Values estimated by a neural network for known or invented materials (not calculations):

Task: estimate the ML-r²SCAN with HSE06 band edges result for a ScPt₃ contact to GaAs(110) (remark: this method failed a lab check).
Answer: n-type Schottky barrier 0.57 eV

Task: estimate the ML-r²SCAN with HSE06 band edges result for Ca5Sb3 on AlGaN2(000-1) (remark: this method failed a lab check).
Answer: n-type Schottky barrier 2.01 eV

Task: estimate the ML-r²SCAN with HSE06 band edges result for ErGa3 on AlGaN2(10-10) (remark: this method failed a lab check; 4f levels left out).
Answer: n-type Schottky barrier 1.64 eV

Q: What does ML-r²SCAN with HSE06 band edges give for Y5Ge3 on β-Ga2O3(100) (remark: this method failed a lab check)?
A: The n-type Schottky barrier is 0.06 eV.

Q: What does ML-r²SCAN with HSE06 band edges give for VSi2 on ZnO(10-10) (remark: this method failed a lab check)?
A: The n-type Schottky barrier is -0.15 eV.

Task: estimate the ML-r²SCAN with HSE06 band edges result for a Nb₃Ga₂ contact to SiGe(100) (remark: this method failed a lab check).
Answer: n-type Schottky barrier 0.53 eV

Q: What does ML-r²SCAN with HSE06 band edges give for a Zr₂Pd contact to β-Ga₂O₃(001) (remark: this method failed a lab check)?
A: The n-type Schottky barrier is -0.06 eV.

Q: What does ML-r²SCAN with HSE06 band edges give for a Pt₂Ga₃ contact to AlGaN₂(0001̄) (remark: this method failed a lab check)?
A: The n-type Schottky barrier is 2.19 eV.

Task: estimate the ML-r²SCAN with HSE06 band edges result for a NiB contact to Si(110), with As segregation (remark: this method failed a lab check).
Answer: n-type Schottky barrier 0.32 eV

Q: What does ML-r²SCAN with HSE06 band edges give for a Sr contact to AlN(101̄0) (remark: this method failed a lab check)?
A: The n-type Schottky barrier is 2.54 eV.

Task: estimate the ML-r²SCAN with HSE06 band edges result for a Nb₃Ga₂ contact to N-terminated diamond(110) (remark: this method failed a lab check).
Answer: n-type Schottky barrier 2.68 eV

Task: estimate the ML-r²SCAN with HSE06 band edges result for ZrRuSi on H-terminated diamond(110) (remark: this method failed a lab check).
Answer: n-type Schottky barrier 4.91 eV